tetragonal Ca₃Y₂O₆ [I4/mmm, no. 139] by ML-r²SCAN → predicted E_g 3.16 eV